# Surrogate-model predictions

Calculations on the F-terminated diamond(001)/nickel germanide interface with ML-r²SCAN with HSE06 band edges (remark: this method failed a lab check) yield a φBn of 1.68 eV.
With an ML model of a dielectric-dependent hybrid + spin-orbit coupling, we obtain for the sodium niobate/lanthanum scandate heterojunction, pseudomorphic on KNb₀.₅Sb₀.₅O₃(001) (remark: this method failed a lab check) a valence band discontinuity ΔEv (positive if higher in the first layer) of 0.06 eV.
Calculations on the (001) surface plane of ordered Y₂Te₂.₅S₀.₅ (#12) with ML-r²SCAN+rVV10 yield a surface energy γ of 0.46 J/m2.
With ML-r²SCAN+rVV10, we obtain for TiRu(110) [Pm3̄m] on top of Hf₅Te₄(110) [I4/m] (remark: this method failed a lab check) an ideal work of separation (W_sep) of 2.35 J/m2.
Calculations on Tl in W at 400 K with ML-r2SCAN yield a ΔG_seg at grain boundaries of -1.88 eV.
Calculations on Pb(001) on Ta2O5(100) (B-type pentoxide structure) with ML-r²SCAN+rVV10 (remark: this method failed a lab check) yield a separation work of 0.39 J/m2.
With ML-DD-RSH-CAM, we obtain for a hafnium-on-zirconium substitution in CaZrO₃ (calcium zirconium trioxide) (#62) (remark: further charges may be stable) an ε(+/0) − Ev of 1.54 eV.
With ML-r²SCAN with HSE06 band edges, we obtain for a carbon-on-oxygen substitution in Ca₃ZrSi₂O₉ (#14) (growth conditions most conducive to defect formation) (remark: further charges may be stable) a formation energy for EF in the middle of the band gap of 3.72 eV.
With ML-r²SCAN+rVV10, we obtain for C₂H₇HfO₈P (#14) a me* of 7.9 m₀.
With ML-r2SCAN, we obtain for the amorphous zirconia/crystalline AlTc interface (remark: a learned potential made the glass; this method failed a lab check) an effective work function (EWF) of 3.96 eV.
Calculations on Pnma NiGe(101) on Pmn21 Te2SO7(010) with ML-r²SCAN+rVV10 with HSE06 band edges (remark: this method failed a lab check) yield a φBn of 0.62 eV.
Calculations on the (011) surface plane of Y₁₁Zn₄Al₉ (#65) with ML-r2SCAN yield a surface energy γ of 1.31 J/m2.